# Learned estimates of DFT results for known or invented materials

compound	symmetry	method	remark	predicted Eg [eV]
Ag2Cs4S8SnW	C2, no. 5	ML-hybrid DFT (HSE06)	-	2.29
Al4B3KSe8	P1, no. 1	ML-hybrid DFT (HSE06)	-	2.91
Ga2STe	P-6m2, no. 187	ML-DD-r²SCANH with spin-orbit coupling	-	1.19
CaGdTh(AsO4)3	I41/a	ML-hybrid DFT (HSE06)	-	5.93
MnO6Si2	Cc, no. 9	ML-hybrid DFT (HSE06)	-	3.53
Sr2ScAlO5	Ima2	ML-hybrid DFT (HSE06)	-	4.96
Lu4ZrV2Zn4O17	C2/m	ML-hybrid DFT (HSE06)	-	3.27
GdNbO15S3Sr2	R3c, no. 161	ML-hybrid DFT (HSE06)	-	4.75
Bi4Cs5Te10Y	C2/m, no. 12	ML-hybrid DFT (HSE06)	-	1.84
As2GaI3O12	R3, no. 146	ML-hybrid DFT (HSE06)	-	3.96
Ag5Bi3Mg4Mn8Pd10	P-3m1, no. 164	ML-HSE06 with spin-orbit coupling	-	0.00
AgHfS5V	C2/c, no. 15	ML-hybrid DFT (HSE06)	-	0.91
CsMgZnGeF9	C2/c	ML-GW (G0W0 from r²SCAN)	-	10.00
InVY4Zn2	I-42m, no. 121	ML-GW (G0W0 from r²SCAN)	-	0.41
Ce3Ni4P4	Cm, no. 8	ML-hybrid DFT (HSE06)	-	0.00
B4K4N8Na7Rb	I4/mmm, no. 139	ML-hybrid DFT (HSE06)	-	2.86
Ca2NiO3Cl	P4/nmm	ML-hybrid DFT (HSE06)	-	0.00
Ba11Sc3GaBi9O34	I4	ML-hybrid DFT (HSE06)	-	0.00
BaN2Pu	P6_3/mmc, no. 194	ML-hybrid DFT (HSE06)	-	0.50
BeCl12Hg3Pd2Te2	R-3m, no. 166	ML-hybrid DFT (HSE06)	-	2.41
GeSn4Te5	R-3m, no. 166	ML-hybrid DFT (HSE06)	-	0.17
Ba2CaO6Rh	Fm-3m, no. 225	ML-hybrid DFT (HSE06)	-	1.26
La2SnTe4	P3_112, no. 151	ML-hybrid DFT (HSE06)	-	1.35
Pr2GeO5	Cmcm	ML-hybrid DFT (HSE06)	4f levels left out	4.81
Cd8ReS8Se8Zr7	R3m, no. 160	ML-hybrid DFT (HSE06)	-	0.00
Ba3Zn2Ge4O12	Fdd2	ML-hybrid DFT (HSE06)	-	4.27
Au2La4O	Cmce, no. 64	ML-hybrid DFT (HSE06)	-	0.00
AsKSe3Tl	Pmmn, no. 59	ML-hybrid DFT (HSE06)	-	1.41
AgCl6Na2	P-1, no. 2	ML-hybrid DFT (HSE06)	-	1.38
Ga7GeSe14Th	P1, no. 1	ML-hybrid DFT (HSE06)	-	1.98
Sc3Cu3Sb4	I-43d	ML-hybrid DFT (HSE06)	-	0.60
Mg2N3Ta	Fddd, no. 70	ML-hybrid DFT (HSE06)	-	2.11